Machine-learning estimates, not calculations

{"compound": "monoclinic ZrO2", "system": "complex of a N_O substitution and sulfur at an oxygen site", "method": "estimated HSE06", "binding energy (positive if they attract) (N_O(+3) + S_O(+4) → N_O–S_O(+7)) [eV]": 0.53}
{"compound": "wurtzite ZnO", "system": "In_Zn-Ni_i pair", "method": "ML-estimated HSE06", "remark": "shallow levels aren't counted", "ε(+3/+2) − E_V [eV]": 0.32}
{"compound": "TaN", "space_group": "P-6m2", "system": "Zn migration by the vacancy mechanism, WC-type, on N's site, paired with a vacancy of N", "method": "estimated r2SCAN", "migration barrier [eV]": 4.74}
{"compound": "cuprite (Cu2O)", "system": "nearest-neighbour configuration of a single Cd atom replacing Cu and Ni at an interstitial site", "method": "surrogate HSE06", "remark": "shallow levels aren't counted", "+2/+1 thermodynamic level (from VBM) [eV]": 0.17}
{"compound": "wurtzite AlN", "system": "nearest-neighbor pair of an extra, interstitial Al atom and Cd replacing an Al atom", "method": "ML-estimated HSE06", "remark": "shallow levels aren't counted", "transition level for +2/0 relative to the VBM [eV]": 4.23}
{"compound": "α-SnO", "space_group": "P4/nmm", "system": "Be on Sn's site next to Re on Sn's site", "method": "ML-predicted HSE06", "binding energy (positive if they attract) (Be_Sn(0) + Re_Sn(+1) → Be_Sn–Re_Sn(+1)) [eV]": 1.06}
{"compound": "CuAu-I ordered InGaAs2", "system": "Mg on Ga's site next to Mg on Ga's site, an ordered alloy", "method": "ML-predicted HSE06", "remark": "shallow levels aren't counted", "transition level above valence band (0/-1) [eV]": 0.01}
{"compound": "alpha-quartz SiO2", "space_group": "P3221", "system": "substitutional Mg on the Si sublattice paired with a Re_Si substitution", "method": "estimated HSE06", "binding energy of the complex formed via Mg_Si(-2) + Re_Si(+1) → Mg_Si–Re_Si(-1) [eV]": 2.39}
{"compound": "corundum (Al2O3)", "system": "N on O's site next to P on O's site", "method": "surrogate HSE06", "remark": "shallow levels aren't counted", "transition level above valence band (0/-1) [eV]": 4.25}
{"compound": "4H-SiC", "system": "Sn_C bound to a nearest-neighbour C vacancy carrying total charge +2", "method": "ML-HSE06", "hopping barrier for long-range diffusion [eV]": 6.88}
{"compound": "2H-MoS2", "system": "1NN complex of Br at a site normally held by S with the C-on-S substitution", "method": "ML-HSE06", "defect-pair binding energy for Br_S(+1) + C_S(-1) → Br_S–C_S(0) [eV]": 0.54}
{"compound": "InP", "space_group": "F-43m", "system": "ruthenium migration by the interstitial mechanism, zinc-blende, charge 0", "method": "ML-predicted HSE06", "energy barrier for diffusion (excluding formation) [eV]": 0.97}
{"compound": "fluorite CaF2", "system": "one Al atom in place of a host Ca atom and substitutional P on the F site on neighbouring sites", "method": "ML-predicted HSE06", "pair binding energy at total charge +7 [eV]": -0.08}
{"compound": "wurtzite GaN", "system": "S_N substitution next to interstitial lithium", "method": "surrogate HSE06", "binding energy (positive if they attract) (between neutral defects) [eV]": -0.42}
{"compound": "polar orthorhombic HfO2", "system": "Cr on interstitial sites [+1]", "method": "estimated r2SCAN", "migration enthalpy [eV]": 2.66}
{"compound": "Ge-I", "system": "1NN complex of the Fe interstitial with Si substituting for Ge", "method": "estimated HSE06", "remark": "shallow levels aren't counted", "position of the +1/0 level above the VBM [eV]": 0.46}
{"compound": "rock-salt MgO", "system": "magnesium at an oxygen site next to titanium in place of one magnesium atom", "method": "ML-HSE06", "complex binding energy with E_F at the conduction band's bottom [eV]": 1.69}
{"compound": "ZnTe", "space_group": "F-43m", "system": "Se migration by the interstitial mechanism, zinc-blende, charge 0", "method": "ML-HSE06", "migration barrier [eV]": 0.74}
{"compound": "A-type La2O3", "system": "B on La's site next to Y on La's site", "method": "ML-predicted HSE06", "remark": "shallow levels aren't counted", "transition level below conduction band (+1/0) [eV]": 4.54}
{"compound": "InGaZnO4", "space_group": "P2/m", "system": "single O interstitial next to substitutional Ti on the Zn site, an ordered alloy", "method": "estimated HSE06", "remark": "shallow levels aren't counted", "+2/0 level, VBM-referenced [eV]": 1.75}
{"compound": "rutile GeO2", "space_group": "P42/mnm", "system": "nearest-neighbor pair of interstitial Mn and As in place of one Ge atom", "method": "estimated HSE06", "binding energy (positive if they attract) (Fermi level at mid-gap) [eV]": -0.57}
{"compound": "cubic BAs", "space_group": "F-43m", "system": "Mo on B's site next to Sc on B's site", "method": "surrogate HSE06", "binding energy (positive if they attract) (Fermi level at the conduction band's bottom) [eV]": 0.19}
{"compound": "Si2N2O", "space_group": "Cmc21", "system": "Ga substituting for N adjacent to the H_i defect", "method": "ML-estimated HSE06", "binding energy of the complex formed via Ga_N(-2) + H_i(-1) → Ga_N–H_i(-3) [eV]": -0.67}
{"compound": "CdTe", "system": "P_int [-1], zinc-blende", "method": "ML-predicted r2SCAN", "migration barrier [eV]": 0.72}
{"compound": "rhombohedral LaAlO3", "space_group": "No. 167", "system": "Re substitutional on La complexed with an interstitial vanadium atom", "method": "ML-HSE06", "binding energy (positive if they attract) (Fermi level at the valence band's top) [eV]": -1.96}
{"compound": "wurtzite BeO", "system": "As_Be-Cu_i complex", "method": "ML-estimated HSE06", "binding energy (positive if they attract) (As_Be(+1) + Cu_i(+1) → As_Be–Cu_i(+2)) [eV]": -0.4}
{"compound": "HfZrO4", "space_group": "Pc", "system": "complex of a K_Zr substitution and a vacant zirconium site, an ordered alloy", "method": "estimated HSE06", "pair binding energy at total charge -3 [eV]": 1.93}
{"compound": "diamond (C)", "system": "complex of Be at a C site and an O_i interstitial", "method": "ML-estimated HSE06", "equilibrium binding energy at the conduction band's bottom [eV]": -1.44}
{"compound": "cubic In2O3", "system": "1NN complex of a single H interstitial with the Be-on-In substitution", "method": "estimated HSE06", "remark": "shallow levels aren't counted", "location of ε(+1/0) above the valence band edge [eV]": 0.69}
{"compound": "SiGe, ordered as zinc blende (the real alloy is random)", "system": "single B atom replacing Si immediately neighbouring Mg on the Si sublattice", "method": "ML-HSE06", "binding energy of the pair in charge state -3 [eV]": -0.52}
{"compound": "beta-Si3N4", "system": "Si replacing a N atom beside Li replacing a Si atom", "method": "estimated HSE06", "binding energy (attraction positive) for Li_Si(-2) + Si_N(+1) → Li_Si–Si_N(-1) [eV]": 4.06}
{"compound": "orthorhombic YF3", "system": "Ta on interstitial sites [+2]", "method": "ML-r2SCAN", "activation energy for migration [eV]": 1.93}